Machine-learning estimates for real and hypothetical materials:

Calculations on GaAs0.3125Sb0.6875/AlAs on GaAs0.3125Sb0.6875(001) with ML-HSE06 with spin–orbit coupling (remark: this method failed a lab check) yield a barrier height for holes going from GaAs0.3125Sb0.6875 to AlAs of 0.87 eV.

With ML-HSE06 with spin–orbit coupling, we obtain for the junction between In0.3125Ga0.6875As0.75Sb0.25 and ZnTe0.75S0.25 on a (110) GaSb substrate (remark: this method failed a lab check) a barrier height for holes going from In0.3125Ga0.6875As0.75Sb0.25 to ZnS0.25Te0.75 of 0.53 eV.

With ML-HSE06 with spin–orbit coupling, we obtain for the junction between MgS and In0.375Ga0.625As0.9375P0.0625 on a (001) In0.3125Ga0.6875As substrate (remark: this method failed a lab check) a barrier height for holes going from MgS to In0.375Ga0.625As0.9375P0.0625 of -2.29 eV.

Calculations on InAs0.5P0.5/In0.375Al0.625As on AlAs0.8125Sb0.1875(001) with ML-HSE06 with spin–orbit coupling (remark: this method failed a lab check) yield a barrier height for holes going from InAs0.5P0.5 to In0.375Al0.625As of 0.24 eV.

With ML-HSE06 with spin–orbit coupling, we obtain for the junction between In0.0625Ga0.9375As0.8125P0.1875 and Al0.25Ga0.75As0.875Sb0.125 on a (001) In0.0625Ga0.9375As substrate (remark: this method failed a lab check) a barrier height for holes going from In0.0625Ga0.9375As0.8125P0.1875 to Al0.25Ga0.75As0.875Sb0.125 of -0.11 eV.

Calculations on the junction between Ga0.1875Al0.8125N and Al0.875In0.125N on a (0001) AlN substrate with ML-HSE06 with spin–orbit coupling (remark: this method failed a lab check) yield a barrier height for holes going from Al0.8125Ga0.1875N to In0.125Al0.875N of -0.28 eV.

Calculations on the junction between Ga0.375In0.625As and In0.6875Al0.3125As0.625P0.375 on a (001) InAs substrate with ML-HSE06 with spin–orbit coupling (remark: this method failed a lab check) yield a barrier height for holes going from In0.625Ga0.375As to In0.6875Al0.3125As0.625P0.375 of 0.24 eV.

Calculations on the junction between In0.3125Ga0.6875As0.25P0.75 and Ga0.5625In0.4375P on a (001) AlAs substrate with ML-HSE06 with spin–orbit coupling (remark: this method failed a lab check) yield a barrier height for holes going from In0.3125Ga0.6875As0.25P0.75 to In0.4375Ga0.5625P of 0.16 eV.

With ML-HSE06 with spin–orbit coupling, we obtain for In0.5Al0.375Ga0.125As/In0.9375Al0.0625P on InP(110) (remark: this method failed a lab check) a barrier height for holes going from In0.5Al0.375Ga0.125As to In0.9375Al0.0625P of 0.28 eV.

Calculations on In0.0625Al0.6875Ga0.25As/InP on AlAs(110) with ML-HSE06 with spin–orbit coupling (remark: this method failed a lab check) yield a barrier height for holes going from In0.0625Al0.6875Ga0.25As to InP of -0.11 eV.

Calculations on the junction between In0.3125Al0.6875As0.5Sb0.5 and AlSb0.5As0.5 on a (001) GaAs substrate with ML-HSE06 with spin–orbit coupling (remark: this method failed a lab check) yield a barrier height for holes going from In0.3125Al0.6875As0.5Sb0.5 to AlAs0.5Sb0.5 of 0.27 eV.

With ML-HSE06 with spin–orbit coupling, we obtain for the junction between AlSb and Ga0.875Al0.125Sb on a (110) InAs substrate (remark: this method failed a lab check) a barrier height for holes going from AlSb to Al0.125Ga0.875Sb of -0.37 eV.

With ML-HSE06 with spin–orbit coupling, we obtain for GaAs/In0.625Al0.125Ga0.25P on InP(001) (remark: this method failed a lab check) a barrier height for holes going from GaAs to In0.625Al0.125Ga0.25P of 0.54 eV.

With ML-HSE06 with spin–orbit coupling, we obtain for Al0.125Ga0.875As0.625P0.375/In0.25Al0.75As on InAs(110) (remark: this method failed a lab check) a barrier height for holes going from Al0.125Ga0.875As0.625P0.375 to In0.25Al0.75As of 0.32 eV.

Calculations on In0.0625Al0.8125Ga0.125As0.9375Sb0.0625/Ge on GaAs(110) with ML-HSE06 with spin–orbit coupling (remark: this method failed a lab check) yield a barrier height for holes going from In0.0625Al0.8125Ga0.125As0.9375Sb0.0625 to Ge of -0.92 eV.

Calculations on the junction between Ga0.8125In0.1875Sb and Al0.5625In0.4375Sb on a (110) GaSb substrate with ML-HSE06 with spin–orbit coupling (remark: this method failed a lab check) yield a barrier height for holes going from In0.1875Ga0.8125Sb to In0.4375Al0.5625Sb of 0.15 eV.

Calculations on the junction between Al0.9375In0.0625Sb and Ga0.0625In0.9375As on a (110) GaSb substrate with ML-HSE06 with spin–orbit coupling (remark: this method failed a lab check) yield a barrier height for holes going from In0.0625Al0.9375Sb to In0.9375Ga0.0625As of 0.29 eV.

Calculations on the junction between Al0.6875In0.3125P and GaAs on a (001) AlAs0.5P0.5 substrate with ML-HSE06 with spin–orbit coupling (remark: this method failed a lab check) yield a barrier height for holes going from In0.3125Al0.6875P to GaAs of -0.92 eV.

With ML-HSE06 with spin–orbit coupling, we obtain for the junction between Al0.6875In0.3125P and Ga0.5625Al0.4375As on a (110) GaAs substrate (remark: this method failed a lab check) a barrier height for holes going from In0.3125Al0.6875P to Al0.4375Ga0.5625As of -0.58 eV.

Calculations on the junction between Ga0.75In0.25Sb and Al0.4375In0.5625As on a (001) In0.75Ga0.25As substrate with ML-HSE06 with spin–orbit coupling (remark: this method failed a lab check) yield a barrier height for holes going from In0.25Ga0.75Sb to In0.5625Al0.4375As of 1.05 eV.

With ML-HSE06 with spin–orbit coupling, we obtain for the junction between GaSb0.625P0.375 and AlSb0.9375As0.0625 on a (001) GaSb substrate (remark: this method failed a lab check) a barrier height for holes going from GaP0.375Sb0.625 to AlAs0.0625Sb0.9375 of 0.38 eV.

With ML-HSE06 with spin–orbit coupling, we obtain for In0.3125Ga0.6875As/GaAs0.4375P0.5625 on GaP(001) (remark: this method failed a lab check) a barrier height for holes going from In0.3125Ga0.6875As to GaAs0.4375P0.5625 of 0.51 eV.

With ML-HSE06 with spin–orbit coupling, we obtain for the junction between Ga0.75In0.25As and In0.25Al0.75As0.625Sb0.375 on a (110) InAs substrate (remark: this method failed a lab check) a barrier height for holes going from In0.25Ga0.75As to In0.25Al0.75As0.625Sb0.375 of 0.14 eV.

Calculations on the junction between Hg0.375Mg0.625S0.8125Te0.1875 and CdSe on a (001) InP substrate with ML-HSE06 with spin–orbit coupling (remark: this method failed a lab check) yield a barrier height for holes going from Hg0.375Mg0.625S0.8125Te0.1875 to CdSe of -0.21 eV.

With ML-HSE06 with spin–orbit coupling, we obtain for the junction between Al0.6875In0.3125As and Ga0.0625Al0.9375As on a (110) InAs0.4375P0.5625 substrate (remark: this method failed a lab check) a barrier height for holes going from In0.3125Al0.6875As to Al0.9375Ga0.0625As of 0.06 eV.

Calculations on the junction between In0.3125Al0.125Ga0.5625P0.6875Sb0.3125 and GaP0.6875As0.3125 on a (110) GaP substrate with ML-HSE06 with spin–orbit coupling (remark: this method failed a lab check) yield a barrier height for holes going from In0.3125Al0.125Ga0.5625P0.6875Sb0.3125 to GaAs0.3125P0.6875 of 0.86 eV.

With ML-HSE06 with spin–orbit coupling, we obtain for the junction between Ge0.96875Si0.03125 and Ge on a (001) Si0.90625Ge0.09375 substrate (remark: this method failed a lab check) a barrier height for holes going from Si0.03125Ge0.96875 to Ge of -0.04 eV.

With ML-HSE06 with spin–orbit coupling, we obtain for In0.4375Ga0.5625As0.875P0.125/Al0.125Ga0.875As on GaAs(001) (remark: this method failed a lab check) a barrier height for holes going from In0.4375Ga0.5625As0.875P0.125 to Al0.125Ga0.875As of 0.17 eV.

Calculations on the junction between Mg0.375Hg0.625S and CdTe on a (001) CdTe substrate with ML-HSE06 with spin–orbit coupling (remark: this method failed a lab check) yield a barrier height for holes going from Hg0.625Mg0.375S to CdTe of -0.49 eV.

Calculations on the junction between AlP0.125As0.875 and Ga0.6875In0.3125As on a (001) GaP0.0625Sb0.9375 substrate with ML-HSE06 with spin–orbit coupling (remark: this method failed a lab check) yield a barrier height for holes going from AlAs0.875P0.125 to In0.3125Ga0.6875As of -0.45 eV.

Calculations on the junction between GaAs and In0.6875Ga0.3125As0.1875P0.8125 on a (001) GaAs substrate with ML-HSE06 with spin–orbit coupling (remark: this method failed a lab check) yield a barrier height for holes going from GaAs to In0.6875Ga0.3125As0.1875P0.8125 of 0.24 eV.

With ML-HSE06 with spin–orbit coupling, we obtain for the junction between Cd0.9375Hg0.0625S and Hg0.0625Mg0.9375S0.9375Te0.0625 on a (001) Zn0.125Cd0.875Se substrate (remark: this method failed a lab check) a barrier height for holes going from Hg0.0625Cd0.9375S to Hg0.0625Mg0.9375S0.9375Te0.0625 of 0.09 eV.